Neither calculated nor measured, every value below is a machine-learned model's estimate of what the named method would find. Some random noise has been added.

ML-estimated HSE06 hybrid DFT predicts the binding energy for neutral pair from neutral constituents (isolated defects minus complex) for the Ca-Ga pair (Ca$_{N}$–Ga$_{N}$) in sinoite (Si$_2$N$_2$O) to be 2.0 eV.
Within ML-estimated HSE06 hybrid DFT, the pairing energy (energy cost of separating the pair) for neutral pair from neutral constituents for Re on Zn's site next to Si on S's site in zinc-blende ZnS (F-43m) comes to 4.5 eV.
System: a La-for-Zn substitution paired with a Sr-for-Zn substitution in zinc blende SeZn; functional: ML-estimated HSE06 hybrid DFT; binding energy (positive if they attract) (between neutral defects): about 0.4 eV.
The ML-estimated HSE06 hybrid DFT number for the E_bind for neutral defects (positive if bound) of a strontium monovacancy complexed with zirconium incorporated on the titanium sublattice in tetragonal strontium titanium oxide is 0.3 eV.
The ML-estimated HSE06 hybrid DFT value of the pair binding energy for a single Cl adatom captured by a vacancy on the S sublattice in WS2 monolayer (remark: all defects neutral) is 3.6 eV.
Turning to the F_O-Cr_i complex in rutile GeO2, the ML-estimated HSE06 hybrid DFT binding energy (positive if they attract) (between neutral defects) amounts to about -0.2 eV.
Going by ML-estimated HSE06 hybrid DFT, the binding energy E_b (positive = bound) for neutral defects for oxygen-site bromine adjacent to aluminum in an interstitial position (Br_O–Al_i) in cassiterite (SnO2) should be -0.63 eV.
The ML-estimated HSE06 hybrid DFT number for the binding energy (positive if they attract) (between neutral defects) of Be on Sn's site next to N on O's site in alpha-SnO (P4/nmm) is -0.2 eV.
